Estimates for ideal, clean interfaces

Crystal; Method; Remark; Separation work [J m-2]
film of 4H SiC (11-20) on TlAlF4 (001) [P4/mmm]; ML-predicted r2SCAN+rVV10; -; 0.54
Pm-3m SrTiO3(100) on I4/mcm AgAuF4(100); ML-predicted r2SCAN+rVV10; -; 1.07
film of MgPdF6 (01-12) [R-3] on TaON (100) [P2_1/c]; ML-predicted r2SCAN+rVV10; -; 1.4
film of VFeSb (100) [F-43m] on PdS2 (001) [Pbca]; ML-predicted r2SCAN+rVV10; -; 1.5
film of ErMg (110) [Pm-3m] on CaF2 (111) [Fm-3m]; ML-predicted r2SCAN+rVV10; this method failed a lab check: work of separation; 0.62
P-6m2 NbN(10-10) on Immm Nb3B4(001); ML-predicted r2SCAN+rVV10; -; 3.72
film of Nb5Ge3 (110) [I4/mcm] on NbGe2 (10-11) [P6_222]; ML-predicted r2SCAN+rVV10; -; 3.4
film of NdTe (100) [Fm-3m] on Ba2PdF6 (100) [Cmce]; ML-predicted r2SCAN+rVV10; this method failed a lab check: work of separation; 1.51
film of Pt (100) [Fm-3m] on InSe (0001) [R3m]; ML-predicted r2SCAN+rVV10; this method failed a lab check: work of separation; 1.22
film of VH2 (110) [Fm-3m] on SiSe2 (110) [Ibam]; ML-predicted r2SCAN+rVV10; this method failed a lab check: work of separation; 0.56
film of HfO2 (001) [P4_2/nmc] on InGaN2 (100) [Pmc2_1] [wurtzite (11-20)]; ML-predicted r2SCAN+rVV10; -; 1.78
film of FeF2 (001) [P4_2/mnm] on HgCdTe2 (001) [P-4m2] [zincblende (100)]; ML-predicted r2SCAN+rVV10; -; 0.52
Fm-3m Cu(111) on Fm-3m PaAs(100); ML-predicted r2SCAN+rVV10; -; 2.25
film of TiSe (10-10) [P6_3/mmc] on Cu2ZnSnS4 (001) [I-4]; ML-predicted r2SCAN+rVV10; this method failed a lab check: work of separation; 0.6
film of Cs (110) [Im-3m] on Tm (0001) [P6_3/mmc]; ML-predicted r2SCAN+rVV10; -; 0.67
P63/mmc Mo2GaC(0001) on P42/mnm MgF2(101); ML-predicted r2SCAN+rVV10; this method failed a lab check: work of separation; 1.14